# Approximate values from a learned model for known or invented materials (not simulated directly)

We ran ML-r²SCAN on amorphous Ga0.55Al0.23Y0.22O1.5 (remark: a learned potential made the glass) and found that its energy of formation per atom is -2.8 eV atom⁻¹.
When a neutral O-site vacancy in (OH3)(H2Se)3(O4Se4)4 (#1) (O-rich) is calculated with ML-r2SCAN+rVV10, the formation energy E_f is 1.2 eV.
When the Pt3Sn(111)/monolayer GaTe contact is calculated with ML-r2SCAN+rVV10 with HSE06 band edges (remark: this method failed a lab check), the n-type barrier height is 0.8 eV.
We ran ML-r²SCAN on the (100) Ta8MoGa2Sn surface (#131) and found that its surface energy per unit area is 2.3 J m-2.
When a neutral N vacancy in Zn4Bi2P5N13 (Cc) (N-rich) is calculated with ML-r²SCAN, the formation energy E_f is 2.4 eV.
When InMg on SiO2 is calculated with ML-r²SCAN (remark: a learned potential made the glass), the unrelaxed W_sep is 0.7 J m-2.
We ran ML-r2SCAN+rVV10 on TiGeTe6 (C2/m) and found that its hole effective mass is 0.3 mₑ.
When amorphous Si0.24As0.19S0.57 is calculated with an ML model of a learned potential, the density is 2.1 g/cm^3.